Estimated by a model fitted to DFT

ML-predicted r2SCAN+rVV10 predicts that Cu(100) [Fm-3m] on top of VIr3(110) [Pm-3m] has a work per unit area to separate the interface into two free surfaces of 3.9 J m⁻².
ML-predicted r2SCAN+rVV10 gives Fm-3m YB12(100) on P63/mmc Ti3SiC2(0001) a work per unit area to separate the interface into two free surfaces of 5.1 J m⁻².
ML-predicted r2SCAN+rVV10 gives P-6m2 WN(10-10) on Pnma BiCuS2(001) (remark: this method failed a lab check: work of separation) a work per unit area to separate the interface into two free surfaces of 0.5 J m⁻².
ML-predicted r2SCAN+rVV10 predicts that YB12(110) [Fm-3m] on top of GaSb(110) [F-43m] (remark: this method failed a lab check: work of separation) has a work per unit area to separate the interface into two free surfaces of 1.6 J m⁻².
ML-predicted r2SCAN+rVV10 gives Pt3Si(110) [C2/m] on top of AuSn4(110) [Ccce] a work per unit area to separate the interface into two free surfaces of 2.1 J m⁻².
ML-predicted r2SCAN+rVV10 gives Pm-3m NdB6(111) on Fm-3m NdSe(100) a work per unit area to separate the interface into two free surfaces of 1.3 J m⁻².
ML-predicted r2SCAN+rVV10 gives NiSb(0001) [P63/mmc] on top of CuAu3(100) [Pm-3m] a work per unit area to separate the interface into two free surfaces of 3 J m⁻².
ML-predicted r2SCAN+rVV10 predicts that P63/mmc C(0001) on R-3m Bi(01-12) has a work per unit area to separate the interface into two free surfaces of 0.3 J m⁻².
ML-predicted r2SCAN+rVV10 predicts that Ta2N(10-10) [P-31m] on top of NbGe2(10-11) [P6222] has a work per unit area to separate the interface into two free surfaces of 3.4 J m⁻².
ML-predicted r2SCAN+rVV10 gives WN(0001) [P-6m2] on top of Ru4Si3(010) [Pnma] a work per unit area to separate the interface into two free surfaces of 5.4 J m⁻².
ML-predicted r2SCAN+rVV10 gives Im-3m V(100) on P63/mmc Ta2GaC(0001) a work per unit area to separate the interface into two free surfaces of 4.6 J m⁻².
ML-predicted r2SCAN+rVV10 predicts that CrB(010) [Cmcm] on top of Ti2N(110) [P42/mnm] has a work per unit area to separate the interface into two free surfaces of 5.4 J m⁻².
ML-predicted r2SCAN+rVV10 predicts that Fm-3m CaS(100) on R-3m LiCoO2(10-14) has a work per unit area to separate the interface into two free surfaces of 0.6 J m⁻².
ML-predicted r2SCAN+rVV10 gives ZnGeN2(010) [Pna21] on top of CaMoO4(001) [I41/a] a work per unit area to separate the interface into two free surfaces of 1.7 J m⁻².
ML-predicted r2SCAN+rVV10 gives Pm-3m PrHg(111) on Pm-3m Ca3BiN(110) (remark: this method failed a lab check: work of separation) a work per unit area to separate the interface into two free surfaces of 1.6 J m⁻².
ML-predicted r2SCAN+rVV10 predicts that Ba2PCl(0001) [R-3m] on top of RbDyS2(0001) [R-3m] has a work per unit area to separate the interface into two free surfaces of 0.1 J m⁻².
ML-predicted r2SCAN+rVV10 predicts that SrZn2As2(10-11) [P-3m1] on top of AlAs(100) [F-43m] has a work per unit area to separate the interface into two free surfaces of 1.1 J m⁻².
ML-predicted r2SCAN+rVV10 predicts that TaN(100) [Fm-3m] on top of HoTe(100) [Fm-3m] has a work per unit area to separate the interface into two free surfaces of 1.3 J m⁻².
ML-predicted r2SCAN+rVV10 predicts that YSe(100) [Fm-3m] on top of MoSe2(0001) [P63/mmc] (remark: this method failed a lab check: work of separation) has a work per unit area to separate the interface into two free surfaces of 0.6 J m⁻².
ML-predicted r2SCAN+rVV10 predicts that NbPd3(112) [I4/mmm] on top of ThNi2(0001) [P6/mmm] has a work per unit area to separate the interface into two free surfaces of 3.9 J m⁻².
ML-predicted r2SCAN+rVV10 gives Sb2S3(100) [Pnma] on top of ZnGeN2(010) [Pna21] a work per unit area to separate the interface into two free surfaces of 0.6 J m⁻².
ML-predicted r2SCAN+rVV10 gives P21/c Co2Al9(001) on F-43m SiC(110) (remark: this method failed a lab check: work of separation) a work per unit area to separate the interface into two free surfaces of 3.3 J m⁻².
ML-predicted r2SCAN+rVV10 gives YGe(001) [Cmcm] on top of RbNdS2(0001) [R-3m] (remark: this method failed a lab check: work of separation) a work per unit area to separate the interface into two free surfaces of 0.2 J m⁻².
ML-predicted r2SCAN+rVV10 predicts that PrPt2(111) [Fd-3m] on top of GaSe(0001) [P-6m2] (remark: this method failed a lab check: work of separation) has a work per unit area to separate the interface into two free surfaces of 1 J m⁻².
ML-predicted r2SCAN+rVV10 predicts that PtTe(0001) [R-3m] on top of Fe(111) [Im-3m] has a work per unit area to separate the interface into two free surfaces of 2.6 J m⁻².
ML-predicted r2SCAN+rVV10 predicts that ZrGe2(010) [Cmcm] on top of K2HgO2(001) [I4/mmm] (remark: this method failed a lab check: work of separation) has a work per unit area to separate the interface into two free surfaces of 2.7 J m⁻².
ML-predicted r2SCAN+rVV10 predicts that ZrN(100) [Fm-3m] on top of K2SnCl6(100) [Fm-3m] (remark: this method failed a lab check: work of separation) has a work per unit area to separate the interface into two free surfaces of 0.4 J m⁻².
ML-predicted r2SCAN+rVV10 gives CuAl2(110) [I4/mcm] on top of Na3As(0001) [P63/mmc] (remark: this method failed a lab check: work of separation) a work per unit area to separate the interface into two free surfaces of 1.2 J m⁻².
ML-predicted r2SCAN+rVV10 predicts that I4/mmm NbPd3(101) on Im-3m Ra(110) has a work per unit area to separate the interface into two free surfaces of 2.4 J m⁻².
ML-predicted r2SCAN+rVV10 gives Gd2BiO2(103) [I4/mmm] on top of Mg(10-10) [P63/mmc] a work per unit area to separate the interface into two free surfaces of 1.1 J m⁻².
ML-predicted r2SCAN+rVV10 predicts that P6/mmm NbAu2(11-20) on I41/amd MoB(001) has a work per unit area to separate the interface into two free surfaces of 4 J m⁻².
ML-predicted r2SCAN+rVV10 predicts that PrCd(111) [Pm-3m] on top of FeP2(010) [Pnnm] (remark: this method failed a lab check: work of separation) has a work per unit area to separate the interface into two free surfaces of 2.7 J m⁻².